K2BaThS4 (space group I-42m) | ML-r²SCAN | elastic shear modulus: 19.1 GPa
Pmn21 Ag3PS4(110) on Immm CsS(011) | ML-r²SCAN+rVV10 with HSE06 band edges | valence band offset (film relative to the substrate): -0.61 eV